At the ML-r²SCAN level, Ge2 Na3 O14 Rh3 W2 (Pna2$_{1}$, No. 33) (temperature: 300) shows a mean κ$_{lat}$ at 300 K with no phonon–isotope scattering (r2SCAN phonon BTE) of 4 W/mK.
According to ML-r2SCAN+rVV10, PuO2(SeO4) (C2/m) has a B$_{0}$ of 26 GPa.
According to ML-r²SCAN, Pr2YHfSc2Rh6 (P-31m) has a plasma energy ħω_p of 4.3 eV.
At the ML-r²SCAN level, Co4 Ga4 Pt2 Sc2 Tb1 (P2$_{1}$/m, No. 11) shows a formation enthalpy of -0.6 eV atom⁻¹.
According to ML-r2SCAN with HSE06 band edges, the H interstitial (H$_{i}$) in Pd1 S1 (P4$_{2}$/m, No. 84) (in the growth that favours it most) (remark: further charges may be stable) has an energy of defect formation with the Fermi level at the gap centre of 0.3 eV.
According to ML-r²SCAN, the (001) Ca1 Cr1 O6 Ru1 Y1 surface (P2$_{1}$, No. 4) has a VBM depth below vacuum of 3.6 eV.
According to ML-r²SCAN, Co1 Cu1 Y1 Zr1 (F-43m, No. 216) has a formation enthalpy of -0.1 eV atom⁻¹.
According to ML-r²SCAN, Mg5 Sn2 Sr5 (Cm, No. 8) has a plasma energy ħω_p of 2.2 eV.
At the ML-r²SCAN level, Bi1 Ge4 Te5 (R-3m, No. 166) shows a modulus of elasticity in shear of 20 GPa.
According to ML-r2SCAN+U, Co3 Ir1 O7 (R3m, No. 160) has an effective hole mass of 5 mₑ.
According to ML-r²SCAN, Pd$_{2}$B on top of Si(001), with La segregation has an interfacial energy of -0.1 J m-2.
According to ML-HSE06 with spin–orbit coupling, MgS/Al0.3125Ga0.6875As on InP(110) (remark: this method failed a lab check) has a valence band lineup (MgS measured from Al$_{0.3125}$Ga$_{0.6875}$As) of -2.3 eV.
At the ML-r2SCAN+rVV10 level, Au(111) on MgGa2O4(001) (spinel structure) (remark: this method failed a lab check) shows a work of separation of 0.7 J m-2.
According to ML-r²SCAN, Ge1 Ni2 (R3m, No. 160) has a bulk resistivity at room temperature of 18 μΩ-cm.
According to ML-GGA-PBEsol, Rh2 Sb1 Sn3 (Pc, No. 7) has a B$_{0}$ of 114 GPa.
At the ML-r2SCAN+rVV10 level, Bi1 Ca4 Se2 (Cmcm, No. 63) shows a predicted band gap of 0.0 eV.
According to ML-HSE, a B interstitial (B$_{i}$) in B5 Li1 O9 Pb1 (P6$_{3}$/mmc, No. 194) (remark: further charges may be stable) has a (0/-) CTL above the VBM of 4.4 eV.
At the ML-r²SCAN level, Cd4 S17 Tb6 Zn4 (Pnma, No. 62) (at 300 K) shows a lattice contribution to thermal conductivity in the isotopically pure limit of 1.6 W/mK.
According to ML-r²SCAN, a neutral O vacancy (V$_{O}$) in O1 P1 Tb1 Zn1 (R-3m, No. 166) (O-rich) has a defect formation energy of 6.5 eV.
At the ML-RPBE level, the (130) Cu1 Ge1 In1 S3 surface (Cmcm, No. 63) shows a CO adsorption energy (RPBE) of -0.3 eV.
According to ML-r2SCAN+rVV10 with HSE06 band edges, Al(001) on KCl(001) (rock salt structure) has a Φ$_{Bn}$ of 3.2 eV.
According to ML-r2SCAN+rVV10, a-As$_{26}$In$_{11}$Se$_{44}$Te$_{19}$ (remark: a learned potential made the glass) has a ΔE$_{form}$ of -0.1 eV atom⁻¹.
At the ML-HSE level, Am1 Li1 Mn1 O6 U1 (Pna2$_{1}$, No. 33) shows a predicted band gap of 1.9 eV.
At the ML-r²SCAN level, Be1 Ge1 Os1 (P4/nmm, No. 129) shows a B$_{0}$ of 214 GPa.